| Crystal | Space group | Theory | Electron density of states mass [m_e] |
|---|---|---|---|
| Na3P | P63/mmc | ML-r²SCAN+rVV10 | 0.143 |
| TaOBr3 | P42/mnm | ML-r²SCAN+rVV10 | 5.5 |
| C12H20CoN6O8Te2 | C2/m | ML-r²SCAN+rVV10 | 6.9 |
| Cs7Na8AsF20 | Cc | ML-DFT (r2SCAN) | 2.17 |
| Co2GaF7 | P-1 | ML-r²SCAN+U | 8.1 |
| Ag2TaVO6 | P4/mmm | ML-DFT (r2SCAN) | 1.62 |
| LiNpCr2S6 | R3 | ML-r²SCAN+rVV10 | 4.4 |
| C10H10AuClAs2S2 | C2/c | ML-r²SCAN+rVV10 | 3.5 |
| CaCoO(AsO4) | C2/c | ML-DFT (r2SCAN) | 4.4 |
| SrIn2P2 | P2/m | ML-r²SCAN+rVV10 | 0.259 |
| AgBiMo2O8 | I-4 | ML-DFT (r2SCAN) | 3.9 |
| C26H36Ga2Cl6N2 | P-1 | ML-r²SCAN+rVV10 | 9.5 |
| SrAg2SnTe3S | P1 | ML-r²SCAN+rVV10 | 0.45 |
| NaInSe2O8 | I-4 | ML-DFT (r2SCAN) | 0.37 |
| C12H9Br4N2O2 | P-1 | ML-r²SCAN+rVV10 | 6.0 |
| Al2MoO6 | I41/amd | ML-DFT (r2SCAN) | 1.76 |